Neural-network predictions for materials that may not exist.

With ML-r2SCAN with hybrid band edges, we obtain for a-Tb2O3/SiGe (remark: a learned potential made the glass; this method failed a lab check; 4f levels left out) an electron barrier of 1.81 eV.
Calculations on a-Mg0.7Zr0.3O1.3/single-layer MoTe2 with ML-r2SCAN with hybrid band edges (remark: a learned potential made the glass; this method failed a lab check) yield an electron barrier of 2.53 eV.
Calculations on a-Zr0.9Zn0.1O1.9/4H-SiC with ML-r2SCAN with hybrid band edges (remark: a learned potential made the glass; this method failed a lab check) yield an electron barrier of 0.33 eV.
Calculations on amorphous Ta0.9La0.1O1.5 on 4H-SiC with ML-r2SCAN with hybrid band edges (remark: a learned potential made the glass; this method failed a lab check) yield an electron barrier of 0.13 eV.
Calculations on a-Ga2Zr2O7/single-layer MoS2 with ML-r2SCAN with hybrid band edges (remark: a learned potential made the glass; this method failed a lab check) yield an electron barrier of 1.52 eV.
Calculations on a-Hf0.7Ga0.3O1.85/Si with ML-r2SCAN with hybrid band edges (remark: a learned potential made the glass; this method failed a lab check) yield an electron barrier of 1.18 eV.
With ML-r2SCAN with hybrid band edges, we obtain for amorphous B1O1.09N0.27 on GaN (remark: a learned potential made the glass; this method failed a lab check) an electron barrier of 4.41 eV.
With ML-r2SCAN with hybrid band edges, we obtain for a-Si0.6Ge0.4O2/4H-SiC (remark: a learned potential made the glass; this method failed a lab check) an electron barrier of 1.66 eV.
With ML-r2SCAN with hybrid band edges, we obtain for a-Mg0.6Zr0.4O1.4/InP (remark: a learned potential made the glass; this method failed a lab check) an electron barrier of 2.46 eV.
With ML-r2SCAN with hybrid band edges, we obtain for a-Si0.7Y0.3O1.85/InGaAs2 (remark: a learned potential made the glass; this method failed a lab check) an electron barrier of 3.96 eV.
With ML-r2SCAN with hybrid band edges, we obtain for a-Hf0.6Ga0.4O1.8/single-layer WS2 (remark: a learned potential made the glass; this method failed a lab check) an electron barrier of 1.28 eV.
Calculations on amorphous AlNbO4 on Ge with ML-r2SCAN with hybrid band edges (remark: a learned potential made the glass; this method failed a lab check) yield an electron barrier of 1.58 eV.
With ML-r2SCAN with hybrid band edges, we obtain for a-Tm2O3/4H-SiC (remark: a learned potential made the glass; this method failed a lab check; 4f levels left out) an electron barrier of -0.08 eV.
With ML-r2SCAN with hybrid band edges, we obtain for a-MgO0.73N0.18/Ge (remark: a learned potential made the glass; this method failed a lab check) an electron barrier of 1.39 eV.
Calculations on a-Nb0.6Ga0.4O2.1/Ge with ML-r2SCAN with hybrid band edges (remark: a learned potential made the glass; this method failed a lab check) yield an electron barrier of 1.39 eV.
With ML-r2SCAN with hybrid band edges, we obtain for a-Zr0.7Ga0.3O1.85/GaN (remark: a learned potential made the glass; this method failed a lab check) an electron barrier of 1.43 eV.
With ML-r2SCAN with hybrid band edges, we obtain for amorphous Ta1O1.82N0.45 on monolayer WS2 (remark: a learned potential made the glass; this method failed a lab check) an electron barrier of 0.40 eV.
With ML-r2SCAN with hybrid band edges, we obtain for a-Ta0.8Si0.2O2.06N0.23/GaN (remark: a learned potential made the glass; this method failed a lab check) an electron barrier of 1.23 eV.
With ML-r2SCAN with hybrid band edges, we obtain for amorphous B0.6La0.4O0.91N0.39 on 4H-SiC (remark: a learned potential made the glass; this method failed a lab check) an electron barrier of 1.17 eV.
Calculations on a-Ta0.6Mg0.4O1.9/Ge with ML-r2SCAN with hybrid band edges (remark: a learned potential made the glass; this method failed a lab check) yield an electron barrier of 2.27 eV.
Calculations on a-Ga0.7Pr0.3O1.5/4H-SiC with ML-r2SCAN with hybrid band edges (remark: a learned potential made the glass; this method failed a lab check; 4f levels left out) yield an electron barrier of -0.42 eV.
With ML-r2SCAN with hybrid band edges, we obtain for amorphous Sc0.7B0.3O1.5 on monolayer WS2 (remark: a learned potential made the glass; this method failed a lab check) an electron barrier of 2.33 eV.
Calculations on amorphous Al0.8P0.2O1.7 on InGaAs2 with ML-r2SCAN with hybrid band edges (remark: a learned potential made the glass; this method failed a lab check) yield an electron barrier of 3.77 eV.
With ML-r2SCAN with hybrid band edges, we obtain for a-Nb0.9Hf0.1O2.45/InGaP2 (remark: a learned potential made the glass; this method failed a lab check) an electron barrier of 0.66 eV.
With ML-r2SCAN with hybrid band edges, we obtain for a-DyTaO4/single-layer WSe2 (remark: a learned potential made the glass; this method failed a lab check; 4f levels left out) an electron barrier of 1.43 eV.
With ML-r2SCAN with hybrid band edges, we obtain for a-Ti0.7Sc0.3O1.85/Si (remark: a learned potential made the glass; this method failed a lab check) an electron barrier of 0.27 eV.
Calculations on a-Si0.9Zn0.1O1.9/single-layer WS2 with ML-r2SCAN with hybrid band edges (remark: a learned potential made the glass; this method failed a lab check) yield an electron barrier of 2.29 eV.
Calculations on a-Hf0.7B0.3O1.13N0.48/4H-SiC with ML-r2SCAN with hybrid band edges (remark: a learned potential made the glass; this method failed a lab check) yield an electron barrier of 0.58 eV.
Calculations on a-Sn0.6Sc0.4O1.7/GaN with ML-r2SCAN with hybrid band edges (remark: a learned potential made the glass; this method failed a lab check) yield an electron barrier of -0.32 eV.
With ML-r2SCAN with hybrid band edges, we obtain for a-Pb0.9Hf0.1O2/InAlAs2 (remark: a learned potential made the glass; this method failed a lab check) an electron barrier of 0.26 eV.
With ML-r2SCAN with hybrid band edges, we obtain for a-Sc0.7Nb0.3O1.8/Ga2AsSb (remark: a learned potential made the glass; this method failed a lab check) an electron barrier of 1.76 eV.
Calculations on amorphous Ti0.8Ta0.2O2.1 on InP with ML-r2SCAN with hybrid band edges (remark: a learned potential made the glass; this method failed a lab check) yield an electron barrier of 1.35 eV.